{"formula": "PdZn on amorphous ZrO2", "xc": "ML-r²SCAN", "remark": "a learned potential made the glass", "rigid work of separation [J/m^2]": 1.03}
{"formula": "NaSr2LiCr2F12", "sg": "P21/c", "xc": "ML-r²SCAN+U", "remark": "without LO-TO splitting", "highest phonon wavenumber at q = 0 (without LO–TO splitting) [cm^-1]": 626}
{"formula": "C17H16OS", "sg": "P-1", "xc": "ML-r²SCAN", "remark": "without LO-TO splitting", "highest phonon wavenumber at q = 0 (without LO–TO splitting) [cm^-1]": 3164}
{"formula": "Al5CuSe8", "sg": "P-42m", "xc": "ML-r²SCAN+rVV10", "conduction-band effective mass [m0]": 0.34}